ML estimates for possibly hypothetical materials:

When La3O4Br [Cmcm] is calculated with ML-DFT (r2SCAN), the bulk modulus is 72 GPa. When amorphous Hf62P38 oxide is calculated with ML-r2SCAN with HSE06's shift (remark: a learned potential made the glass; this method failed a lab check), the estimated Tauc gap is 6.0 eV.